ML-r2SCAN predicts that Zn0.65Al0.24Ga0.11O1.175 glass (remark: a learned potential made the glass) has a static dielectric constant of 11. ML-DD-RSH-CAM gives fluorine replacing oxygen in yttrium oxide [Ia-3, cubic] (remark: further charges may be stable) a transition level above valence band (+1/0) of 6.3 eV. ML-r2SCAN gives a ZrMgGe2(101) slab [I4_1/amd, tetragonal] a work function of 4.0 eV. ML-HSE06 predicts that TiMgAg2Se4 [I-4, tetragonal] has an electronic permittivity of 6.5. ML-r2SCAN gives Tl2La3Ca [Pmma, orthorhombic] a predicted band gap of 0.0 eV. ML-r²SCAN with HSE06 band edges gives chromium replacing aluminum in defect-spinel aluminum sulfide (remark: further charges may be stable) a transition level above valence band (0/-1) of 2.0 eV. ML-r²SCAN+rVV10 gives a Co(0001)/TiSi2(001) (C49 type) stack (remark: this method failed a lab check) a work of separation of 4.0 J/m². ML-r2SCAN gives MoHf4N8Cl3 [C2/m, monoclinic] a bulk modulus of 71 GPa. ML-r²SCAN+rVV10 with HSE06 band edges gives a native magnesium interstitial in MgPTe3 [R-3, rhombohedral] (remark: further charges may be stable) a transition level above valence band (+1/0) of 1.3 eV. ML-r2SCAN gives ScIr4Fe3 [P4/mmm, tetragonal] a predicted band gap of 0.0 eV. ML-r2SCAN predicts that SrPt4Ag [F-43m] has a formation energy of -0.5 eV/atom. ML-HSE06 + spin-orbit coupling predicts that the In0.25Al0.0625Ga0.6875Sb/In0.1875Al0.8125As0.75Sb0.25 heterojunction on a (110) Ge substrate (remark: this method failed a lab check) has an electron barrier from the first layer into the second of 0.1 eV. ML-HSE06 predicts that HfMg7GaN7 [P2] has a predicted band gap of 2.8 eV. ML-r²SCAN+rVV10 gives the Ru(10-11)/monolayer PtS2 contact a unrelaxed work of separation of 2.5 J/m². ML-HSE06 + spin-orbit coupling predicts that the In0.125Al0.875As0.125Sb0.875/InxAl1−xAs (x = 0.0625) heterojunction on a (001) InAs0.4375Sb0.5625 substrate (remark: this method failed a lab check) has an electron barrier from the first layer into the second of -0.6 eV. ML-r²SCAN with HSE06 band edges predicts that c-BN(001) with a PtSn overlayer (remark: this method failed a lab check) has an electron barrier of 3.4 eV. ML-r²SCAN+rVV10 gives C5H11O6P [P-1, triclinic] a predicted band gap of 5.6 eV. ML-r2SCAN predicts that Fe2TaHfCa3N7 [Pc, monoclinic] has a mean lattice thermal conductivity with one isotope of each element at 300 K by the Boltzmann equation in r2SCAN of 5 W/(m K). ML-r²SCAN+rVV10 predicts that the TiN(100)/monolayer MoSSe (Se side down) contact has a unrelaxed work of separation of 0.6 J/m². ML-HSE06 gives ZrAc2CaO6 [P2_1/c, monoclinic] an electronic permittivity of 4.0. ML-HSE06 gives zirconium replacing yttrium in Y3O4Cl [Cmcm, orthorhombic] (remark: further charges may be stable) a transition level above valence band (+1/0) of 5.2 eV. ML-HSE06 + spin-orbit coupling predicts that Al0.5Ga0.5As0.5P0.5/Si0.3125Ge0.6875 on Si0.5Ge0.5(001) (remark: this method failed a lab check) has a hole barrier from the first layer into the second of -0.8 eV. ML-r²SCAN+rVV10 with HSE06 band edges gives SiO2(001) (P4_32_12) with a chalcopyrite CuAlTe2(110) overlayer a valence offset (film less substrate) of 3.7 eV. ML-HSE06 predicts that a MoTaPb2O6(110) slab [Fm-3m, cubic] (from the bulk band edges) has an ionization energy of 4.8 eV. ML-r2SCAN gives Al4AuPtY2 [Amm2, orthorhombic] a bulk modulus of 106 GPa. an ML model of a dielectric-dependent hybrid + spin-orbit coupling predicts that the β-(AlxGa1−x)2O3 (x = 0.25)/β-Al1.25In0.25Ga0.5O3 heterojunction on a (010) β-Al0.25Ga1.75O3 substrate (remark: this method failed a lab check) has a hole barrier from the first layer into the second of 0.2 eV. ML-r²SCAN+rVV10 predicts that a Pd(111)/spinel-type ZnGa2O4(001) stack (remark: this method failed a lab check) has a work of separation of 1.3 J/m². ML-r2SCAN gives HfCd on top of a-HfO2 (remark: a learned potential made the glass; this method failed a lab check) an effective work function of 3.5 eV. ML-r²SCAN+rVV10 gives ordered Si0.75Ge0.25PSe [Pnna, orthorhombic] a shear modulus of 16 GPa. ML-r²SCAN+rVV10 predicts that the tetragonal TiH2(101)/tetragonal ZrS(001) interface (remark: this method failed a lab check) has a work of separation of 1.0 J/m². ML-r²SCAN+rVV10 gives ordered Cs1.5K1.5Ba2TaO6 [C2/m, monoclinic] a mean electron effective mass of 0.7 m_e. ML-r²SCAN+rVV10 gives Ti0.58Al0.26Hf0.16O1.87 glass (remark: a learned potential made the glass) a formation energy of -3.4 eV/atom.